# Estimates from a network trained on simulations for real and hypothetical materials (not first-principles results)

1. Ag2BeSnTe2Se2 [Fmm2], (001) surface: ML-r²SCAN+rVV10 surface energy 0.44 J m-2